Estimated by a model fitted to DFT

crystal; space group; case; theory; binding energy evaluated at the valence band's top [eV]
InGaZnO4; P2/m; Sn occupying one Ga site paired with Nb substituting for Ga at nearest-neighbour distance, an ordered alloy; estimated HSE06; -0.59